Surrogate-model predictions

{"formula": "Pnma TiSi(210) on I41md TaP(001)", "xc": "surrogate r²SCAN+rVV10", "work of separation [J/m²]": 3.97}
{"formula": "Zr5Al3C(10-10) [P6_3/mcm] with a LaZn5(10-10) [P6/mmm] overlayer", "xc": "surrogate r²SCAN+rVV10", "work of separation [J/m²]": 2.8}